- Al$_{4}$Pd$_{11}$ZnSe$_{2}$ [P4/mmm, tetragonal]: ML-r2SCAN meta-GGA E$_{f}$ -0.67 eV atom⁻¹
- amorphous Hf52B25Si17Zr6 oxide: ML-r2SCAN+rVV10 (remark: a learned potential made the glass) density 6.32 g/cm3
- amorphous B78W18Ta4 oxide: ML-r2SCAN with HSE06's shift (remark: a learned potential made the glass; this method failed a lab check) predicted optical band gap (Tauc) 4.66 eV
- Mg$_{0.9375}$Cd$_{0.0625}$S/Al$_{0.25}$Ga$_{0.75}$As$_{0.5625}$Sb$_{0.4375}$ heterojunction on a (001) ZnTe substrate: ML-HSE06+SOC (remark: this method failed a lab check) valence band offset ΔE$_{v}$ (positive if lower in Al$_{0.25}$Ga$_{0.75}$As$_{0.5625}$Sb$_{0.4375}$) -2.23 eV